Estimated by a model fitted to DFT

Within surrogate r2SCAN+rVV10, a half-Heusler LiZnN(100)/tetragonal LiOH(001) stack is found to have a work of separation per unit area of 0.58 J/m2.

Within surrogate r2SCAN+rVV10, an orthorhombic BiVO4(010)/rhombohedral GaF3(01-12) stack is found to have a work of separation per unit area of 1.06 J/m2.

a monoclinic GdNbO4(22-1)/cubic CeO2(111) stack was studied in surrogate r2SCAN+rVV10, where its work of separation per unit area equals 1.5 J/m2.

C2/m Ga2O3(100) on R-3m CuRhO2(10-11) was studied in surrogate r2SCAN+rVV10, where its work of separation per unit area equals 1.47 J/m2.